Rough figures, taken from calculations and perturbed at random

At the approximate HSE06 level, N on the O site complexed with a vacant O site (NO–VO) in alpha-Al<sub>2</sub>O<sub>3</sub> (space group R-3c, No. 167) shows a pairing energy (positive means attraction) for (N<sub>O</sub>-Va<sub>O</sub>)<sup>1-</sup> from N<sub>O</sub><sup>1-</sup> + Va<sub>O</sub><sup>0</sup> of 0.56 eV.
At the approximate HSE06 level, C on the O site complexed with La on the Hf site (CO–LaHf) in monoclinic HfO<sub>2</sub> (space group P2<sub>1</sub>/c, No. 14) shows a (1−/2−) defect level above the top of the valence band of 3.53 eV.
According to approximate HSE06, F on C's site next to N on C's site in 4H-SiC (space group P63mc) (remark: F_C–N_C(+4) may not be converged) has a pairing energy (positive means attraction) for (F<sub>C</sub>-N<sub>C</sub>)<sup>4+</sup> from F<sub>C</sub><sup>3+</sup> + N<sub>C</sub><sup>1+</sup> of -0.84 eV.
At the approximate HSE06 level, Mg on the Si site complexed with P on the Si site (MgSi–PSi) in α-quartz O<sub>2</sub>Si shows a pairing energy (positive means attraction) for (Mg<sub>Si</sub>-P<sub>Si</sub>)<sup>0</sup> from Mg<sub>Si</sub><sup>1-</sup> + P<sub>Si</sub><sup>1+</sup> of 1.88 eV.
At the approximate r2SCAN level, Ga migration by the vacancy mechanism in Si (space group Fd-3m) (diamond-cubic, on Si's site, paired with a vacancy of Si, charge -1, unpaired electrons: 2) shows a migration barrier for 3D percolation of 1.28 eV.
At the approximate HSE06 level, Ag on the Cd site complexed with P on the Te site (AgCd–PTe) in zinc blende CdTe (remark: the host may rearrange around Ag_Cd–P_Te(0)) shows a (2+/0) defect level above the top of the valence band of 0.34 eV.
At the approximate HSE06 level, C on Si's site next to a vacancy of Si in beta-Si3N4 (space group P63/m) (remark: the host may rearrange around C_Si–v_Si(-2); C_Si–v_Si can rearrange into a lower defect; v_Si can rearrange into a lower defect) shows a pairing energy (positive means attraction) for (C<sub>Si</sub>-Va<sub>Si</sub>)<sup>2-</sup> from C<sub>Si</sub><sup>0</sup> + Va<sub>Si</sub><sup>2-</sup> of 1.85 eV.
According to approximate HSE06, Mg on the Zn site complexed with F in an interstitial position (Mg<sub>Zn</sub>–F<sub>i</sub>) in GaInO<sub>4</sub>Zn (space group P2/m, No. 10) (ordered alloy phase) (remark: Mg_Zn–F_i(+1) can rearrange into a lower defect; Mg_Zn–F_i can rearrange into a lower defect; the host may rearrange around Mg_Zn–F_i(+1)) has a (2+/1+) defect level above the top of the valence band of -0.19 eV.
At the approximate HSE06 level, substitutional S complexed with H in an interstitial position (S<sub>Ge</sub>–H<sub>i</sub>) in diamond-cubic Ge shows a pairing energy (positive means attraction) for Fermi level at the conduction band minimum of 1.11 eV.
According to approximate r2SCAN, Au<sub>i</sub> diffusion in β-Ga<sub>2</sub>O<sub>3</sub> (space group C2/m, No. 12) (1+ charge state) has a migration barrier along [0 1 0] of 0.99 eV.
At the approximate HSE06 level, Hf migration by the interstitial mechanism in Y3Al5O12 (space group Ia-3d) (garnet, charge +4) (remark: r2SCAN's barrier changed by -0.31 eV from the smaller supercell to the larger, so it may not be converged in the cell's size; In r2SCAN a form with the displaced host atom further from the guest, or the host further rearranged, lies up to 0.2 eV below the lowest compact form) shows a migration barrier for 3D percolation of 1.51 eV.
According to approximate HSE06, a vacant La site complexed with H in an interstitial position (Va<sub>La</sub>–H<sub>i</sub>) in hexagonal La<sub>2</sub>O<sub>3</sub> (space group P-3m1, No. 164) has a pairing energy (positive means attraction) for (Va<sub>La</sub>-H<sub>i</sub>)<sup>4-</sup> from Va<sub>La</sub><sup>3-</sup> + H<sub>i</sub><sup>1-</sup> of -0.32 eV.